orthorhombic NaGaTe2 [#61]
functional: ML-HSE
predicted band gap: 2.03 eV

orthorhombic RbCaVO4 [#33]
functional: ML-HSE
predicted band gap: 5.53 eV

triclinic BaNbF6 [#2]
functional: ML-HSE
predicted band gap: 2.32 eV

Li5SiAs3 [Cc]
functional: ML-HSE
predicted band gap: 1.31 eV

orthorhombic Y3Bi5O8I4F4 [#35]
functional: ML-DD-RSH-CAM with spin-orbit coupling
predicted band gap: 2.85 eV

rhombohedral CaY3Te3I2 [#160]
functional: ML-HSE
predicted band gap: 0.00 eV

cubic Ba2AgGa [#225]
functional: ML-HSE
predicted band gap: 0.00 eV

Er2V3Br3O2F14 [I-4m2]
functional: ML-GW (G0W0@r2SCAN)
remark: 4f levels left out
predicted band gap: 3.86 eV

orthorhombic HgGaSbSe3 [#65]
functional: ML-HSE
predicted band gap: 0.43 eV

rhombohedral Mo3Rh3In2 [#155]
functional: ML-HSE
predicted band gap: 0.00 eV

monoclinic SrGeVO5 [#15]
functional: ML-HSE
predicted band gap: 2.46 eV

cubic NaNpF6 [#225]
functional: ML-HSE
predicted band gap: 3.53 eV